Estimated by a model fitted to DFT

Task: estimate the estimated hybrid DFT (HSE06) result for a P–F defect pair (P_{Si}–F_{i}) in zinc-blende carborundum.
Answer: binding energy (positive if they attract) (between neutral defects) 2.64 eV

Q: What does ML-estimated hybrid DFT (HSE06) give for a Fe–O defect pair (Fe_{i}–O_{i}) in ferroelectric orthorhombic hafnium dioxide?
A: The binding energy (positive if they attract) (Fe_i(+2) + O_i(-2) → Fe_i–O_i(0)) is 1.28 eV.

Task: estimate the ML-estimated hybrid DFT (HSE06) result for interstitial Na next to interstitial Na in alpha-Al2O3 in R-3c.
Answer: binding energy (positive if they attract) (Na_i(-1) + Na_i(+1) → Na_i–Na_i(0)) 1.54 eV

Q: What does ML-estimated hybrid DFT (HSE06) give for an As–N defect pair (As_{Si}–N_{i}) in quartz (silicon dioxide) in P3221?
A: The binding energy (positive if they attract) (Fermi level at the valence band's top) is -2.21 eV.

Task: estimate the ML-estimated hybrid DFT (HSE06) result for Cl on O's site next to Si on O's site in monoclinic ZrO2 in P21/c.
Answer: binding energy (positive if they attract) (Cl_O(+1) + Si_O(-2) → Cl_O–Si_O(-1)) 0.79 eV

Q: What does surrogate hybrid DFT (HSE06) give for an As–Mn defect pair (As_{Si}–Mn_{i}) in diamond cubic elemental silicon?
A: The binding energy (positive if they attract) (Fermi level at mid-gap) is -0.3 eV.

Q: What does ML-predicted hybrid DFT (HSE06) give for a Cd–Si defect pair (CdLa–SiLa) in rhombohedral lanthanum aluminum oxide in R-3c?
A: The binding energy (positive if they attract) (Cd_La(+1) + Si_La(+1) → Cd_La–Si_La(+2)) is 0.55 eV.

Q: What does ML-estimated hybrid DFT (HSE06) give for a Mo–vacancy defect pair (MoGa–VGa) in beta-gallia?
A: The binding energy (positive if they attract) (Mo_Ga(+1) + v_Ga(-2) → Mo_Ga–v_Ga(-1)) is 2.31 eV.

Task: estimate the ML-predicted hybrid DFT (HSE06) result for a Ni–Mn defect pair (Ni_{Mo}–Mn_{i}) in 2H-molybdenum(IV) sulfide in P63/mmc.
Answer: binding energy (positive if they attract) (between neutral defects) 2.62 eV

Task: estimate the surrogate hybrid DFT (HSE06) result for C on O's site next to a vacancy of La in hexagonal La2O3 in P-3m1.
Answer: binding energy (positive if they attract) (C_O(-2) + v_La(-3) → C_O–v_La(-5)) -0.99 eV

Task: estimate the ML-estimated hybrid DFT (HSE06) result for a Cd–Zr defect pair (CdGa–ZrGa) in wurtzite gallium(III) nitride.
Answer: binding energy (positive if they attract) (Cd_Ga(-1) + Zr_Ga(+1) → Cd_Ga–Zr_Ga(0)) 0.57 eV

Q: What does estimated hybrid DFT (HSE06) give for Al-site Ti next to vanadium at an interstitial site in 2H-aluminium nitride?
A: The binding energy (positive if they attract) (between neutral defects) is 1.28 eV.